Crystal; Symmetry; Functional; mdh* [mₑ]
Cr(PO4)Mg; P-1; ML-r2SCAN+U; 11.9